Approximate values from a learned model (not calculations).

tetragonal Hf<sub>7</sub>SnO<sub>16</sub> (space group I-4m2), V<sub>Hf</sub><sup>0</sup>, Hf-rich chemical potentials
functional: ML-r2SCAN
net moment change: 1.49 μB

CdRhTiO4 (space group Cm)
functional: ML-r2SCAN
⟨ω<sub>ph</sub>⟩: 341 1/cm

hexagonal La<sub>2</sub>PdRuPtRh (space group P6<sub>3</sub>mc)
functional: ML-r2SCAN
reflectance at the dip minimum: 51.3 %

ZnGeSbAs (space group I212121)
functional: ML-r²SCAN+rVV10
v<sub>l</sub>: 4.47 km s⁻¹

Hf9Al3Sr2 (space group Fm-3m)
functional: ML-r2SCAN
lattice vibrational free energy at 1000 K: -459 meV atom⁻¹

tetragonal Ca<sub>2</sub>BaGa<sub>3</sub>Al<sub>4</sub> (space group P-4m2)
functional: ML-r2SCAN
interband contribution to ε<sub>2</sub> at 3 eV: 19.0

tetragonal Mg<sub>7</sub>Zr<sub>16</sub>Cu<sub>24</sub>I (space group P4/mmm)
functional: ML-r2SCAN
bulk modulus: 102 GPa

monoclinic Li<sub>7</sub>La<sub>2</sub>Y<sub>5</sub>SnSe<sub>16</sub> (space group Cm)
functional: ML-r2SCAN
electron DOS effective mass: 0.60 m_e

tetragonal Y<sub>4</sub>Lu<sub>2</sub>Al<sub>3</sub>Ge<sub>6</sub> (space group I-4m2)
functional: ML-r2SCAN
mass density: 6.34 g/cm³

Sn4SbAsS2 (space group R-3)
functional: ML-r²SCAN+rVV10
unscreened plasma energy (minimum over polarisation directions): 3.82 eV

cubic ZrCu<sub>4</sub>Ga (space group F-43m)
functional: ML-r2SCAN
v<sub>l</sub>: 4.81 km s⁻¹

monoclinic La<sub>4</sub>OsH<sub>4</sub> (space group C2/c)
functional: ML-HSE06
estimated fundamental gap including spin–orbit effects: 0.19 eV